Machine-learning estimates, not calculations

At the surrogate r2SCAN+rVV10 level, P-3m1 Ag2F(01-11) on I-42d CuInTe2(110) (remark: this method failed a lab check: work of separation) shows a work of separation of 0.94 J/m². According to surrogate r2SCAN+rVV10, monoclinic Gd3BiO3(20-1) covered by fcc Ag(100) (remark: this method failed a lab check: work of separation) has a work of separation of 1.73 J/m². At the surrogate r2SCAN+rVV10 level, cubic YMg(100) covered by rhombohedral Ti2O3(11-20) shows a work of separation of 2.11 J/m². At the surrogate r2SCAN+rVV10 level, defect chalcopyrite ZnIn2Te4(100) covered by cubic TiIr3(100) (remark: this method failed a lab check: work of separation) shows a work of separation of 2.42 J/m². According to surrogate r2SCAN+rVV10, cubic PbS(110) covered by orthorhombic NaAlF4(010) has a work of separation of 0.32 J/m². At the surrogate r2SCAN+rVV10 level, hexagonal TaB2(10-12) covered by cubic TaIr3(100) shows a work of separation of 5.17 J/m². At the surrogate r2SCAN+rVV10 level, antifluorite Ir2P(111) covered by fluorite-type NiSi2(111) shows a work of separation of 3.6 J/m². At the surrogate r2SCAN+rVV10 level, cubic CuI(110) covered by C15 NdMg2(110) (remark: this method failed a lab check: work of separation) shows a work of separation of 1.4 J/m². According to surrogate r2SCAN+rVV10, the CuAu(101)–MgTiO3(0001) interface (remark: this method failed a lab check: a work of adhesion's change between two substrates) has a work of separation of 0.81 J/m². At the surrogate r2SCAN+rVV10 level, cubic HfW2(111) covered by cubic HoTl(111) shows a work of separation of 4 J/m². At the surrogate r2SCAN+rVV10 level, monoclinic Gd3BiO3(100) covered by cubic Fe(100) (remark: this method failed a lab check: work of separation) shows a work of separation of 2.35 J/m². According to surrogate r2SCAN+rVV10, Pa-3 PdAs2(100) on P-4m2 AlInAs2(100) [zincblende (110)] (remark: this method failed a lab check: work of separation) has a work of separation of 1.25 J/m². At the surrogate r2SCAN+rVV10 level, cubic SrZrO3(100) covered by monoclinic TiO(20-1) (remark: this method failed a lab check: work of separation) shows a work of separation of 2.32 J/m². At the surrogate r2SCAN+rVV10 level, fcc Co(100) covered by tetragonal NbP(101) shows a work of separation of 3.97 J/m². According to surrogate r2SCAN+rVV10, chalcopyrite-type CuPN2(110) covered by cubic MgAu(100) (remark: this method failed a lab check: work of separation) has a work of separation of 2.24 J/m². According to surrogate r2SCAN+rVV10, orthorhombic Ba2ZnAs2(010) covered by cubic MgAu(110) (remark: this method failed a lab check: work of separation) has a work of separation of 0.85 J/m².